Neural-network predictions for materials that may not exist

Task: estimate the ML-r2SCAN meta-GGA result for a-SiO2/(Sc,Zr)O_x/a-HfO2 (Sc:Zr = 50:50 in the interlayer) (remark: a learned potential made the glass; this method failed a lab check; the HfO2 is largely crystalline).
Answer: shift in threshold voltage -0.088 V

Task: estimate the ML-r2SCAN meta-GGA result for a-SiO2/(Pb,Ga)O_x/a-HfO2 (Pb:Ga = 75:25 in the interlayer) (remark: a learned potential made the glass; this method failed a lab check; the HfO2 is largely crystalline).
Answer: shift in threshold voltage -0.769 V

Task: estimate the ML-r2SCAN meta-GGA result for a-SiO2/(La,Nd)O_x/a-HfO2 (La:Nd = 75:25 in the interlayer) (remark: a learned potential made the glass; this method failed a lab check; the HfO2 is largely crystalline).
Answer: shift in threshold voltage -0.631 V

Q: What does ML-r2SCAN meta-GGA give for a-SiO2/(Ti,V)O_x/a-HfO2 (Ti:V = 75:25 in the interlayer) (remark: a learned potential made the glass; this method failed a lab check; the HfO2 is largely crystalline)?
A: The shift in threshold voltage is -0.172 V.

Task: estimate the ML-r2SCAN meta-GGA result for amorphous SiO2/HfO2 with a mixed-oxide dipole layer (50% Na, 50% Sc, 3.6×10¹⁴ cations/cm²) (remark: a learned potential made the glass; this method failed a lab check; the HfO2 is largely crystalline).
Answer: shift in threshold voltage -0.969 V

Q: What does ML-r2SCAN meta-GGA give for a-SiO2/(Nb,Ac)O_x/a-HfO2 (Nb:Ac = 75:25 in the interlayer) (remark: a learned potential made the glass; this method failed a lab check; the HfO2 is largely crystalline)?
A: The shift in threshold voltage is -0.288 V.

Task: estimate the ML-r2SCAN meta-GGA result for a-SiO2/(Be,Te)O_x/a-HfO2 (Be:Te = 75:25 in the interlayer) (remark: a learned potential made the glass; this method failed a lab check; the HfO2 is largely crystalline).
Answer: shift in threshold voltage -0.112 V

Task: estimate the ML-r2SCAN meta-GGA result for amorphous SiO2/HfO2 with an oxide layer of 50% Al and 50% Ga (remark: a learned potential made the glass; this method failed a lab check; the HfO2 is largely crystalline).
Answer: shift in threshold voltage 0.166 V

Q: What does ML-r2SCAN meta-GGA give for a-SiO2/(Dy,In)O_x/a-HfO2 (Dy:In = 75:25 in the interlayer) (remark: a learned potential made the glass; this method failed a lab check; the HfO2 is largely crystalline)?
A: The shift in threshold voltage is -0.316 V.

Task: estimate the ML-r2SCAN meta-GGA result for amorphous SiO2/HfO2 with an oxide layer of 50% Ga and 50% Y, at 3.6×10¹⁴ cations/cm² (remark: a learned potential made the glass; this method failed a lab check; the HfO2 is largely crystalline).
Answer: shift in threshold voltage -0.173 V

Q: What does ML-r2SCAN meta-GGA give for a-SiO2/(Be,Na)O_x/a-HfO2 (Be:Na = 50:50 in the interlayer) (remark: a learned potential made the glass; this method failed a lab check; the HfO2 is largely crystalline)?
A: The shift in threshold voltage is -0.869 V.

Q: What does ML-r2SCAN meta-GGA give for a-SiO2/(Al,P)O_x/a-HfO2 (Al:P = 50:50 in the interlayer) (remark: a learned potential made the glass; this method failed a lab check; the HfO2 is largely crystalline)?
A: The shift in threshold voltage is -0.103 V.